amorphous Fe84Sn9Lu7 oxide by ML-r²SCAN (remark: a learned potential made the glass) -> static dielectric constant 15.1
TlBiF4 (C2/c) by ML-r²SCAN -> mean lattice thermal conductivity with one isotope of each element at 300 K by the Boltzmann equation in r2SCAN 0.84 W/(m K)
orthorhombic SrY3Se4 (#65) by ML-r²SCAN+rVV10 -> predicted band gap 0.00 eV
tetragonal BaCuGa6 (#123), (1 0 2) facet by ML-GGA-PBEsol -> surface energy 0.89 J/m²
Ni3Si (100) [Pm-3m]/Ti3InN (100) [Pm-3m] interface by ML-r²SCAN+rVV10 (remark: this method failed a lab check) -> work of separation 4.78 J/m²
amorphous B89Ti6La5 oxide by ML-r²SCAN+rVV10 (remark: a learned potential made the glass) -> Young's modulus 40.0 GPa
FPd5I (P4/mmm) by ML-PBEsol+SOC -> resistivity at 300 K 48 μΩ cm
rhombohedral Sn3Hg3H2O4F6 (#166), at 300 K by ML-r²SCAN -> isotopically pure lattice thermal conductivity 1.22 W/(m K)